Estimated by a model fitted to DFT

Task: estimate the surrogate r²SCAN+rVV10 result for F-43m BAs(100) on F-43m Li2AgSb(100).
Answer: work of interfacial separation 1.3 J/m^2

Q: What does surrogate r²SCAN+rVV10 give for IrSi(101) (Pnma) on WSe2(0001) (P63/mmc) (remark: this method failed a lab check: work of separation)?
A: The work of interfacial separation is 0.45 J/m^2.

Task: estimate the surrogate r²SCAN+rVV10 result for Ag(100) (Fm-3m) on MoB(001) (I41/amd).
Answer: work of interfacial separation 2.5 J/m^2

Q: What does surrogate r²SCAN+rVV10 give for I4/mmm NbPd3(112) on P63/mmc Ta4AlC3(0001)?
A: The work of interfacial separation is 4.55 J/m^2.

Task: estimate the surrogate r²SCAN+rVV10 result for Ti2AlN(0001) (P63/mmc) on K(110) (Im-3m).
Answer: work of interfacial separation 0.98 J/m^2

Q: What does surrogate r²SCAN+rVV10 give for NiB(111) (Cmcm) on MoS2(0001) (R3m) (remark: this method failed a lab check: work of separation)?
A: The work of interfacial separation is 0.46 J/m^2.

Task: estimate the surrogate r²SCAN+rVV10 result for MoB2(10-14) (R-3m) on SnS(100) (Pnma) (remark: this method failed a lab check: work of separation).
Answer: work of interfacial separation 0.93 J/m^2

Q: What does surrogate r²SCAN+rVV10 give for ZrB2(10-11) (P6/mmm) on SrSn(010) (Cmcm)?
A: The work of interfacial separation is 1.65 J/m^2.